Machine-learning estimates, not calculations

zinc-blende InP [F-43m], Ga on In's site next to interstitial P by ML-predicted HSE06 (remark: shallow levels aren't counted) → (0/+) donor level above the valence band 1 eV
C [Fd-3m], substitutional gold atom next to a substitutional gold atom by surrogate HSE06 → complex binding energy (Au(C)^{2-} + Au(C)^{-} ⇌ (Au(C)–Au(C))^{3-}, positive = bound) 2.57 eV
InGaZnO4 [P2/m], P on Ga's site next to W on In's site, an ordered alloy by ML-predicted HSE06 (remark: shallow levels aren't counted) → (+/3+) transition level above the valence band 2.65 eV
4H-SiC [P63mc], Ge on Si's site next to Zn on Si's site by ML-HSE06 → complex binding energy (neutral defects, positive = bound) -0.05 eV
zinc-blende CdTe [F-43m], Zr on Cd's site next to interstitial H by ML-estimated HSE06 → complex binding energy (Zr(Cd)^{2+} + H(i)^{-} ⇌ (Zr(Cd)–H(i))^{+}, positive = bound) 1.14 eV
monoclinic HfO2 [P2_1/c], nitrogen incorporated on the oxygen sublattice next to interstitial vanadium by ML-HSE06 (remark: shallow levels aren't counted) → (6+/7+) transition level above the valence band 0.58 eV
hexagonal La2O3 [P-3m1], scandium incorporated on the lanthanum sublattice next to strontium incorporated on the lanthanum sublattice by surrogate HSE06 → complex binding energy (n-type limit, EF = Ec, positive = bound) 0.05 eV
BN [F-43m], cadmium incorporated on the boron sublattice next to sulfur incorporated on the nitrogen sublattice by estimated HSE06 (remark: shallow levels aren't counted) → (0/+) donor level above the valence band 0.75 eV
ordered Hf0.5Zr0.5O2 [Pc], gallium incorporated on the zirconium sublattice next to lanthanum incorporated on the zirconium sublattice, ordered alloy by ML-estimated HSE06 (remark: shallow levels aren't counted) → (+/2+) double donor level above the valence band 0.41 eV
theta-Al2O3, lanthanum incorporated on the aluminum sublattice next to interstitial carbon by ML-estimated HSE06 → complex binding energy (La(Al)^{0} + C(i)^{0} ⇌ (La(Al)–C(i))^{0}, positive = bound) 0.37 eV
wurtzite ZnO [P63mc], Sc on Zn's site next to Si on Zn's site by ML-predicted HSE06 → complex binding energy (EF = Ev + Eg/2, positive = bound) -0.92 eV
beta-Ga2O3 [C2/m], Re on Ga's site next to Sn on Ga's site by ML-predicted HSE06 → complex binding energy (Fermi level at the host's own trapped hole's level, positive = bound) -1.86 eV